Estimates, from a fitted model

Nominal ML-estimated enthalpy of formation of GdN0.5035S0.5035O0.015: -2.07 eV/at.
Properties of Li4H2O3
ML-estimated enthalpy of formation: -1.8 eV/atom
BaMgCl4 (ML-estimated energy of formation: -2.5 eV/atom)